SrSe (Fm-3m), Ba on Sr's site, in the growth that favours it most | ML-r2SCAN+rVV10 with HSE06 band edges (remark: further charges may be stable) | formation energy with the Fermi level at midgap 0.30 eV